1. Co(0001) on OsO2(110) (rutile structure): ML-r2SCAN+rVV10 (remark: this method failed a lab check) min(W_sep, 2γ_metal) 2.65 J/m²
2. Tl(0001) on LaPO4(010) (monazite structure): ML-r2SCAN+rVV10 (remark: this method failed a lab check) min(W_sep, 2γ_metal) 0.376 J/m²
3. K(110)/BiOCl(001) interface: ML-r2SCAN+rVV10 (remark: this method failed a lab check) min(W_sep, 2γ_metal) 0.232 J/m²
4. CuZn(110)/MoB(110) interface: ML-r2SCAN+rVV10 (remark: this method failed a lab check) min(W_sep, 2γ_metal) 3.17 J/m²
5. NiAl(110) on LaGaO3(010) (orthorhombic perovskite structure): ML-r2SCAN+rVV10 (remark: this method failed a lab check) min(W_sep, 2γ_metal) 2.21 J/m²
6. TiN(001)/Mo5Si3(101) interface: ML-r2SCAN+rVV10 (remark: this method failed a lab check) min(W_sep, 2γ_metal) 2.63 J/m²
7. RuAl(110)/β-gallia-type Ga2O3(100) interface: ML-r2SCAN+rVV10 (remark: this method failed a lab check) min(W_sep, 2γ_metal) 1.05 J/m²
8. Nb(110)/MoO2(100) interface: ML-r2SCAN+rVV10 (remark: this method failed a lab check) min(W_sep, 2γ_metal) 3.11 J/m²
9. Cd(0001)/SrHfO3(001) interface: ML-r2SCAN+rVV10 (remark: this method failed a lab check) min(W_sep, 2γ_metal) 0.68 J/m²
10. Mg(0001) on CaO(001) (rock salt structure): ML-r2SCAN+rVV10 (remark: this method failed a lab check) min(W_sep, 2γ_metal) 0.55 J/m²
11. Na(110) on NbN(110) (rock salt structure): ML-r2SCAN+rVV10 (remark: this method failed a lab check) min(W_sep, 2γ_metal) 0.53 J/m²
12. W(110) on ReB2(11−20) (rhenium diboride structure): ML-r2SCAN+rVV10 (remark: this method failed a lab check) min(W_sep, 2γ_metal) 5.8 J/m²
13. Zn(0001)/YPO4(100) interface: ML-r2SCAN+rVV10 (remark: this method failed a lab check) min(W_sep, 2γ_metal) 0.51 J/m²
14. Ru(0001)/Mo2C(101) interface: ML-r2SCAN+rVV10 (remark: this method failed a lab check) min(W_sep, 2γ_metal) 4.51 J/m²
15. Rh(111)/MgO(110) interface: ML-r2SCAN+rVV10 (remark: this method failed a lab check) min(W_sep, 2γ_metal) 2.16 J/m²
16. CoAl(110)/WSi2(110) interface: ML-r2SCAN+rVV10 (remark: this method failed a lab check) min(W_sep, 2γ_metal) 4.16 J/m²
17. Pt(001)/PbWO4(101) interface: ML-r2SCAN+rVV10 (remark: this method failed a lab check) min(W_sep, 2γ_metal) 0.84 J/m²
18. La(001)/baddeleyite-type ZrO2(−111) interface: ML-r2SCAN+rVV10 (remark: this method failed a lab check) min(W_sep, 2γ_metal) 1.58 J/m²
19. Pt(111) on Ta2Si(112) (CuAl2 structure): ML-r2SCAN+rVV10 (remark: this method failed a lab check) min(W_sep, 2γ_metal) 4.19 J/m²
20. Ir(111)/Mo-terminated MoB2(0001) interface: ML-r2SCAN+rVV10 (remark: this method failed a lab check) min(W_sep, 2γ_metal) 5.9 J/m²
21. Bi(0001)/NbB(010) interface: ML-r2SCAN+rVV10 (remark: this method failed a lab check) min(W_sep, 2γ_metal) 0.62 J/m²
22. CuZn(110)/VB(101) interface: ML-r2SCAN+rVV10 (remark: this method failed a lab check) min(W_sep, 2γ_metal) 3.29 J/m²
23. Tl(0001)/YVO4(110) interface: ML-r2SCAN+rVV10 (remark: this method failed a lab check) min(W_sep, 2γ_metal) 0.422 J/m²
24. Sn(100)/β-gallia-type Ga2O3(100) interface: ML-r2SCAN+rVV10 (remark: this method failed a lab check) min(W_sep, 2γ_metal) 0.418 J/m²
25. Au(111) on SnO2(110) (rutile structure): ML-r2SCAN+rVV10 (remark: this method failed a lab check) min(W_sep, 2γ_metal) 1.08 J/m²
26. CuAu(101)/TaSi2(10−11) interface: ML-r2SCAN+rVV10 (remark: this method failed a lab check) min(W_sep, 2γ_metal) 2.81 J/m²
27. Bi(0001) on Ni2B(112) (CuAl2 structure): ML-r2SCAN+rVV10 (remark: this method failed a lab check) min(W_sep, 2γ_metal) 0.64 J/m²
28. Ni(111)/B-terminated ScB2(11−21) interface: ML-r2SCAN+rVV10 (remark: this method failed a lab check) min(W_sep, 2γ_metal) 4.76 J/m²
29. Mg(0001)/LaInO3(001) interface: ML-r2SCAN+rVV10 (remark: this method failed a lab check) min(W_sep, 2γ_metal) 1.40 J/m²
30. Ag(001) on TaB(111) (CrB structure): ML-r2SCAN+rVV10 (remark: this method failed a lab check) min(W_sep, 2γ_metal) 2.50 J/m²
31. Li(110)/NiSi(111) interface: ML-r2SCAN+rVV10 (remark: this method failed a lab check) min(W_sep, 2γ_metal) 1.07 J/m²
32. Cu(001) on LiCl(110) (rock salt structure): ML-r2SCAN+rVV10 (remark: this method failed a lab check) min(W_sep, 2γ_metal) 0.57 J/m²